According to ML-r²SCAN + SOC, orthorhombic C₁₂H₆N₁₈ORb₂ [Fdd2, orthorhombic] has a valence spin splitting coefficient α of 0.025 eV Å.
At the ML-r²SCAN with HSE06 band edges level, a ScAg/Cd₂SeTe(110) Schottky junction (remark: this method failed a lab check) shows a hole barrier of 1.4 eV.
According to ML-r2SCAN, monoclinic Ca₂Cr₃InIrZn₂ [Cm, monoclinic] has a width of hyperbolic range of 0.00 eV.
According to ML-r2SCAN, the (001) tetragonal CdInLiSe₄Sr surface [I4̄, tetragonal] has an estimated gap at face of 1.7 eV.
At the ML-r2SCAN level, hexagonal Au₁₄TiCu intermetallic [P6̄m2, hexagonal] shows a volume of 17 Å³ per atom.
At the ML-r2SCAN level, Li3Al(BS3)2 [P-1] shows a strongest infrared line's intensity of 1196 km/mol.
At the ML-r²SCAN+rVV10 level, the CoAl(110)/Li₂SiO₃(100) interface (remark: this method failed a lab check) shows a work of adhesion (at most twice the metal's surface energy) of 0.5 J/m².
At the ML-r²SCAN+rVV10 level, Immm Li₂PdO₂(011) grown on Ibam Ba₂ZnBi₂(010) shows a shortest distance across of 2.5 Å.
At the ML-r2SCAN level, orthorhombic ClFHg₂O [Cmme, orthorhombic] (at 300 K) shows a lattice thermal diffusivity of 0.6 mm²/s.
At the ML-r2SCAN level, La6Ni2Ge [P21/c] shows a highest plasma frequency of 1.8 eV.
According to ML-r²SCAN+rVV10, tetragonal copper aluminum telluride CuAl₅Te₈ [P4̄2m, tetragonal] has a hydrostatic bulk modulus of 39 GPa.
At the ML-r²SCAN shifted to the HSE06 gap level, orthorhombic silver chromium titanium selenide AgCrTiSe₄ [Ima2, orthorhombic] shows an estimated onset above band gap of 0.10 eV.